Q: What does ML-r2SCAN with HSE06 band edges give for lanthanum replacing strontium in tristrontium tungstate in R-3 (at the defect's most favorable μ limit) (remark: further charges may be stable)?
A: The defect formation energy E^f for a mid-gap Fermi level is -1.0 eV.

Task: estimate the ML model of the study of a defect (r2SCAN, against HSE06's band edges) result for F on O's site in Pb2ZrTiO6 in I4mm (remark: further charges may be stable).
Answer: defect formation energy for a midgap Fermi level, minimized over the allowed atomic chemical potentials -0.2 eV

Q: What does an ML model of the study of a defect (r2SCAN+rVV10, against HSE06's band edges, with one trapped carrier's self-interaction removed) give for oxygen replacing chlorine in AlTl4Br3Cl4 in P6_3 (remark: further charges may be stable)?
A: The defect formation energy for a midgap Fermi level, minimized over the allowed atomic chemical potentials is 1.2 eV.

Q: What does ML-r2SCAN+rVV10 with HSE06 band edges give for a calcium interstitial in AuCaSrSb in F-43m (at the defect's most favorable μ limit) (remark: further charges may be stable)?
A: The defect formation energy E^f for a mid-gap Fermi level is 2.9 eV.

Q: What does ML-r2SCAN with HSE06 band edges give for a sulfur vacancy defect in ordered MgSe0.5S0.5 in P3m1 (at the defect's most favorable μ limit) (remark: further charges may be stable)?
A: The defect formation energy E^f for a mid-gap Fermi level is 1.1 eV.

Task: estimate the ML-r2SCAN with HSE06 band edges result for chromium on the indium site in Cr3InS5 in C2/m (at the defect's most favorable μ limit) (remark: further charges may be stable).
Answer: defect formation energy E^f for a mid-gap Fermi level 1.3 eV

Task: estimate the ML model of the study of a defect (r2SCAN+rVV10, against HSE06's band edges, with one trapped carrier's self-interaction removed) result for aluminum replacing magnesium in ordered Mg0.5Hg0.5O in R-3m (remark: further charges may be stable).
Answer: defect formation energy for a midgap Fermi level, minimized over the allowed atomic chemical potentials 0.7 eV

Task: estimate the ML model of the study of a defect (r2SCAN+rVV10, against HSE06's band edges) result for selenium replacing bromine in C6H4Br2 in P2_1/c (remark: further charges may be stable).
Answer: defect formation energy for a midgap Fermi level, minimized over the allowed atomic chemical potentials 1.1 eV

Task: estimate the ML-r2SCAN with HSE06 band edges result for antimony replacing tin in Sn3TiO8 in Immm (at the defect's most favorable μ limit) (remark: further charges may be stable).
Answer: defect formation energy E^f for a mid-gap Fermi level -1.1 eV

Q: What does ML-r2SCAN+rVV10 with HSE06 band edges give for Zr on Ag's site in KAgTe in P4/nmm (in the growth that favours it most) (remark: further charges may be stable)?
A: The defect formation energy E^f for a mid-gap Fermi level is 2.4 eV.

Q: What does an ML model of the study of a defect (r2SCAN+rVV10, against HSE06's band edges, with one trapped carrier's self-interaction removed) give for a sulfur interstitial defect in AuIn4K5I7Cl9 in P1 (remark: further charges may be stable)?
A: The defect formation energy for a midgap Fermi level, minimized over the allowed atomic chemical potentials is 1.2 eV.

Task: estimate the ML-r2SCAN with HSE06 band edges result for Ca on Bi's site in Sr2Bi2O5 in P21/m (in the growth that favours it most) (remark: further charges may be stable).
Answer: defect formation energy E^f for a mid-gap Fermi level 1.3 eV

Task: estimate the ML model of the study of a defect (r2SCAN, against HSE06's band edges) result for a cobalt interstitial defect in barium aluminum niobate in P6_3mc (remark: further charges may be stable).
Answer: defect formation energy for a midgap Fermi level, minimized over the allowed atomic chemical potentials 2.8 eV

Task: estimate the ML-r2SCAN+rVV10 with HSE06 band edges result for a gallium vacancy defect in Ga3AsSe6 in P-1 (at the defect's most favorable μ limit) (remark: further charges may be stable).
Answer: defect formation energy E^f for a mid-gap Fermi level 0.7 eV

Task: estimate the ML model of the study of a defect (r2SCAN, against HSE06's band edges) result for Ni on Te's site in YIrTeS2 in Pnma (remark: further charges may be stable).
Answer: defect formation energy for a midgap Fermi level, minimized over the allowed atomic chemical potentials 1.9 eV

Task: estimate the ML model of the study of a defect (r2SCAN, against HSE06's band edges) result for Al on V's site in AgVO3 in Cm (remark: further charges may be stable).
Answer: defect formation energy for a midgap Fermi level, minimized over the allowed atomic chemical potentials 2.2 eV

Task: estimate the ML model of the study of a defect (r2SCAN+rVV10, against HSE06's band edges) result for a hydrogen interstitial defect in GaAgTeSe in I2_12_12_1 (remark: further charges may be stable).
Answer: defect formation energy for a midgap Fermi level, minimized over the allowed atomic chemical potentials 1.6 eV

Q: What does ML-r2SCAN with HSE06 band edges give for Li on Mg's site in MgCdSi2P4 in I-4 (in the growth that favours it most) (remark: further charges may be stable)?
A: The defect formation energy E^f for a mid-gap Fermi level is 0.5 eV.

Q: What does an ML model of the study of a defect (r2SCAN+rVV10, against HSE06's band edges) give for a palladium interstitial defect in WSn3O6 in C2/c (remark: further charges may be stable)?
A: The defect formation energy for a midgap Fermi level, minimized over the allowed atomic chemical potentials is 1.5 eV.

Task: estimate the ML model of the study of a defect (r2SCAN+rVV10, against HSE06's band edges) result for aluminum replacing silicon in MgAg2SiTe4 in I-42m (remark: further charges may be stable).
Answer: defect formation energy for a midgap Fermi level, minimized over the allowed atomic chemical potentials 0.0 eV

Task: estimate the ML-r2SCAN with HSE06 band edges result for a barium vacancy defect in barium magnesium disilicate in P-42_1m (at the defect's most favorable μ limit) (remark: further charges may be stable).
Answer: defect formation energy E^f for a mid-gap Fermi level 1.5 eV

Q: What does an ML model of the study of a defect (r2SCAN, against HSE06's band edges) give for a magnesium interstitial defect in SnHgCu2S4 in I-42m (remark: further charges may be stable)?
A: The defect formation energy for a midgap Fermi level, minimized over the allowed atomic chemical potentials is 2.0 eV.

Task: estimate the ML model of the study of a defect (r2SCAN, against HSE06's band edges) result for a chlorine interstitial defect in Zn2Si2AsP3 in C2 (remark: further charges may be stable).
Answer: defect formation energy for a midgap Fermi level, minimized over the allowed atomic chemical potentials 4.0 eV

Task: estimate the ML model of the study of a defect (r2SCAN+rVV10, against HSE06's band edges) result for a copper interstitial defect in Sc2TeS2 in Immm (remark: further charges may be stable).
Answer: defect formation energy for a midgap Fermi level, minimized over the allowed atomic chemical potentials 0.0 eV

Q: What does ML-r2SCAN with HSE06 band edges give for a titanium vacancy defect in W2Zn3TiBaN8 in P2_1/c (at the defect's most favorable μ limit) (remark: further charges may be stable)?
A: The defect formation energy E^f for a mid-gap Fermi level is 5.0 eV.

Q: What does an ML model of the study of a defect (r2SCAN, against HSE06's band edges) give for interstitial H in YScN2 in R-3m (remark: further charges may be stable)?
A: The defect formation energy for a midgap Fermi level, minimized over the allowed atomic chemical potentials is 0.6 eV.

Task: estimate the ML model of the study of a defect (r2SCAN, against HSE06's band edges) result for C on N's site in GaAl3N4 in Pm (remark: further charges may be stable).
Answer: defect formation energy for a midgap Fermi level, minimized over the allowed atomic chemical potentials 2.8 eV

Task: estimate the ML model of the study of a defect (r2SCAN, against HSE06's band edges) result for a hydrogen interstitial defect in C2S in I4/mmm (remark: further charges may be stable).
Answer: defect formation energy for a midgap Fermi level, minimized over the allowed atomic chemical potentials 2.2 eV

Task: estimate the ML model of the study of a defect (r2SCAN, against HSE06's band edges) result for a hydrogen interstitial defect in ZnCdSi2P4 in I-4 (remark: further charges may be stable).
Answer: defect formation energy for a midgap Fermi level, minimized over the allowed atomic chemical potentials 1.6 eV

Task: estimate the ML-r2SCAN with HSE06 band edges result for a cesium vacancy defect in SnAlCsO4 in Pna2_1 (at the defect's most favorable μ limit) (remark: further charges may be stable).
Answer: defect formation energy E^f for a mid-gap Fermi level 1.3 eV

Task: estimate the ML model of the study of a defect (r2SCAN, against HSE06's band edges) result for zirconium replacing vanadium in V3GdO9 in P2_1/m (remark: further charges may be stable).
Answer: defect formation energy for a midgap Fermi level, minimized over the allowed atomic chemical potentials 2.6 eV

Task: estimate the ML-r2SCAN with HSE06 band edges result for indium replacing cadmium in CdGeAsP in I2_12_12_1 (at the defect's most favorable μ limit) (remark: further charges may be stable).
Answer: defect formation energy E^f for a mid-gap Fermi level 0.2 eV